rhombohedral SnNiF<sub>6</sub> [R-3, #148] by ML-r²SCAN => ρ<sub>calc</sub> 4.78 g cm⁻³
orthorhombic HoScTe<sub>3</sub> [Pnma, #62] by ML-r²SCAN => average phonon frequency 114 cm-1
tetragonal K<sub>9</sub>Na<sub>3</sub>In<sub>12</sub>Pt<sub>4</sub>O<sub>32</sub> [I-42m, #121] by ML-r²SCAN => energy distance from the lowest conduction band to the next 0.49 eV
monoclinic Na<sub>2</sub>Al<sub>2</sub>TeS<sub>3</sub> [C2, #5] by ML-r2SCAN+rVV10 and r2SCAN => electron polaron effective mass 0.42 m₀
monoclinic Sr<sub>3</sub>ZnCd<sub>4</sub>Hg<sub>8</sub>S<sub>16</sub> [P2<sub>1</sub>, #4] by ML-r2SCAN+rVV10 shifted to the HSE06 gap => predicted offset of the absorption onset above the band gap 0.103 eV
triclinic Re<sub>2</sub>Te<sub>4</sub>O<sub>11</sub>Cl<sub>2</sub> [P-1, #2] by ML-r2SCAN shifted to the HSE06 gap => direct-transition absorption onset at α = 10 × 10⁴ cm⁻¹ 3.21 eV
tetragonal HfRhBeZn [I-4m2, #119] by ML-r²SCAN => universal anisotropic index 2.83
CuRhSiS4 [Imma] by ML-r²SCAN => elastic stiffness C11 205 GPa
GGG (Gd<sub>3</sub>Ga<sub>5</sub>O<sub>12</sub>) by ML-HSE => predicted lowest direct bandgap 5.19 eV
rhombohedral Cu<sub>2</sub>Fe<sub>3</sub>PtO<sub>8</sub> [R-3m, #166] by ML-r2SCAN+U => ρ<sub>calc</sub> 6.78 g cm⁻³
rhombohedral Ag<sub>4</sub>Sn<sub>2</sub>TeSe<sub>3</sub> [R3m, #160] by ML-r2SCAN+rVV10 shifted to the HSE06 gap => n(589 nm) 4.41
orthorhombic MgCN<sub>2</sub> [Pnma, #62] by ML-r²SCAN => hydrostatic pressure coefficient of the energy gap -3 meV/GPa
monoclinic Y<sub>4</sub>SiTe<sub>2</sub>Se [P2/m, #10] by ML-r2SCAN+rVV10 => resistivity × MFP along the best axis 20.0 ×10⁻¹⁶ Ω m²
amorphous Cu45Si39Sr16 oxide by ML-r2SCAN with HSE06's shift (remark: a learned potential made the glass; this method failed a lab check) => n at 633 nm 1.749
Cu(111)/scheelite-structured PbWO<sub>4</sub>(001) by ML-r2SCAN+rVV10 (remark: this method failed a lab check) => adhesion work (no more than twice the surface energy of the metal) 0.68 J m-2
ScZn11Cr2Pd10Au [P4/mmm] by ML-r²SCAN => DOS at the Fermi level 0.292 per eV per atom